ML estimates for real and hypothetical materials (not simulated directly):

ML-r2SCAN+rVV10 with HSE06 band edges run on Co(10-10)–1L-Sb2Te3 interface (remark: this method failed a lab check) finished: electron barrier = -0.26 eV
ML-r2SCAN+rVV10 with HSE06 band edges run on Sn(100)–1L-BiOBr interface (remark: this method failed a lab check) finished: electron barrier = -0.33 eV
ML-r2SCAN+rVV10 with HSE06 band edges run on monolayer MoS2 on PtTe (remark: this method failed a lab check) finished: electron barrier = 0.74 eV
ML-r2SCAN+rVV10 with HSE06 band edges run on Cu(100)–1L-phosphorene interface (remark: this method failed a lab check) finished: electron barrier = 0.42 eV
ML-r2SCAN+rVV10 with HSE06 band edges run on Nb(110)–1L-Bi2Se3 interface (remark: this method failed a lab check) finished: electron barrier = -0.42 eV
ML-r2SCAN+rVV10 with HSE06 band edges run on Pb(100)–1L-TiS3 interface (remark: this method failed a lab check) finished: electron barrier = 0.20 eV
ML-r2SCAN+rVV10 with HSE06 band edges run on NbSe2–1L-WS2 interface (remark: this method failed a lab check) finished: electron barrier = 1.75 eV
ML-r2SCAN+rVV10 with HSE06 band edges run on Al(100)–1L-GaS interface (remark: this method failed a lab check) finished: electron barrier = 0.84 eV
ML-r2SCAN+rVV10 with HSE06 band edges run on TaSe2–1L-WSi2N4 interface (remark: this method failed a lab check) finished: electron barrier = 2.33 eV
ML-r2SCAN+rVV10 with HSE06 band edges run on 1T-TaS2–1L-ZrS2 interface (remark: this method failed a lab check) finished: electron barrier = 0.35 eV
ML-r2SCAN+rVV10 with HSE06 band edges run on Ru(0001)–1L-WSe2 interface (remark: this method failed a lab check) finished: electron barrier = 0.84 eV
ML-r2SCAN+rVV10 with HSE06 band edges run on monolayer Bi2Te3 on Ag(110) (remark: this method failed a lab check) finished: electron barrier = -0.84 eV
ML-r2SCAN+rVV10 with HSE06 band edges run on CuZn(110)–1L-PtSe2 interface (remark: this method failed a lab check) finished: electron barrier = 0.89 eV
ML-r2SCAN+rVV10 with HSE06 band edges run on Hf(0001)–1L-WSe2 interface (remark: this method failed a lab check) finished: electron barrier = 0.71 eV
ML-r2SCAN+rVV10 with HSE06 band edges run on monolayer GaSe on Ru(10-10) (remark: this method failed a lab check) finished: electron barrier = 0.97 eV
ML-r2SCAN+rVV10 with HSE06 band edges run on monolayer PdS2 on Au(110) (remark: this method failed a lab check) finished: electron barrier = 0.51 eV
ML-r2SCAN+rVV10 with HSE06 band edges run on Bi(0001)–1L-GaSe interface (remark: this method failed a lab check) finished: electron barrier = 0.64 eV
ML-r2SCAN+rVV10 with HSE06 band edges run on Ru(0001)–1L-PtS2 interface (remark: this method failed a lab check) finished: electron barrier = 1.26 eV
ML-r2SCAN+rVV10 with HSE06 band edges run on Y(0001)–1L-MoSe2 interface (remark: this method failed a lab check) finished: electron barrier = 0.71 eV
ML-r2SCAN+rVV10 with HSE06 band edges run on monolayer Bi2Te3 on Os(0001) (remark: this method failed a lab check) finished: electron barrier = -0.68 eV
ML-r2SCAN+rVV10 with HSE06 band edges run on Fe(110)–1L-PtS2 interface (remark: this method failed a lab check) finished: electron barrier = 1.30 eV
ML-r2SCAN+rVV10 with HSE06 band edges run on monolayer MoTe2 on VN(100) (remark: this method failed a lab check) finished: electron barrier = 0.30 eV
ML-r2SCAN+rVV10 with HSE06 band edges run on NiAl(110)–1L-GaTe interface (remark: this method failed a lab check) finished: electron barrier = 0.57 eV
ML-r2SCAN+rVV10 with HSE06 band edges run on monolayer GeS on Pt(100) (remark: this method failed a lab check) finished: electron barrier = 0.97 eV